{"compound": "aluminum (100) [Fm3̄m] grown on indium phosphate (011) [Cmcm]", "method": "ML-r2SCAN+rVV10", "remark": "this method failed a lab check", "work of separation [J/m²]": 1.45}
{"compound": "tetragonal PdGa₃", "space_group": "P4₂/mnm", "system": "Pd_Ga + Ga_Pd antisite pair, charge: 0", "method": "ML-r2SCAN meta-GGA", "energy to exchange two nearby atoms [eV]": 0.94}
{"compound": "orthorhombic AgReO₂(CO₃)", "space_group": "Pmn2₁", "method": "ML-r2SCAN and HSE06", "electronic permittivity": 3.47}
{"compound": "orthorhombic Sr₃GeAsP₂", "space_group": "Cmce", "method": "ML-r2SCAN meta-GGA", "predicted band gap [eV]": 0.18}
{"compound": "Ti₂₅.₈Ta₆.₅O₆₇.₇ glass", "method": "ML-r2SCAN with HSE06's shift", "remark": "a learned potential made the glass; this method failed a lab check", "predicted Tauc gap [eV]": 4.08}
{"compound": "monoclinic Sr₂Cd₂As₃", "space_group": "C2/m", "method": "ML-DD-RSH-CAM with spin-orbit coupling", "predicted band gap [eV]": 0.75}
{"compound": "orthorhombic HfTi₂Na", "space_group": "Cmcm", "method": "ML-r2SCAN meta-GGA", "bulk modulus [GPa]": 45.7}
{"compound": "monoclinic Sr₂EuPtO₆", "space_group": "P2₁/c", "method": "ML-HSE06 hybrid DFT", "predicted band gap [eV]": 0.38}
{"compound": "Fd-3m TiW(110) [bcc (110)] on Fm-3m Cs2ZrCl6(110), fit 2", "method": "ML-r2SCAN+rVV10 with HSE06 band edges", "remark": "this method failed a lab check", "electron barrier [eV]": 0.48}
{"compound": "triclinic Pr₂Ti₂O₇", "space_group": "P1̄", "method": "ML-r2SCAN meta-GGA", "remark": "without LO-TO splitting", "top optical phonon [cm-1]": 841}
{"compound": "Ga₀.₆₈₇₅In₀.₃₁₂₅Sb–Ga₀.₁₈₇₅Al₀.₈₁₂₅Sb heterointerface (substrate: InP(001))", "method": "ML-HSE06+SOC", "remark": "this method failed a lab check", "hole barrier from the first layer into the second [eV]": 0.49}
{"compound": "orthorhombic Ba₅Zr₃F₂₂", "space_group": "P2₁2₁2", "system": "(011) facet, from the bulk band edges", "method": "ML-HSE06 hybrid DFT", "ionization energy [eV]": 9.46}
{"compound": "Ag2Zn3F8", "space_group": "C2/m", "system": "O on F's site", "method": "ML-r2SCAN with HSE06 band edges", "remark": "further charges may be stable", "transition level above valence band (0/-1) [eV]": 1.94}
{"compound": "tetragonal CdCr₂O₇", "space_group": "I4₁/a", "method": "ML-r2SCAN+U", "shear modulus [GPa]": 15.6}
{"compound": "rhombohedral Sr₃(PO₄)₂", "space_group": "R3̄m", "system": "oxygen self-interstitial, optimal growth conditions for forming the defect", "method": "ML-r2SCAN with HSE06 band edges", "remark": "further charges may be stable", "formation energy with Fermi level in mid gap [eV]": 2.66}
{"compound": "tetragonal Li₃Hf₂Al₃OsAu₅", "space_group": "P4̄2m", "method": "ML-r2SCAN, quasi-harmonic to first order", "mean linear thermal expansion at 300 K by r2SCAN [10⁻⁶/K]": 12.7}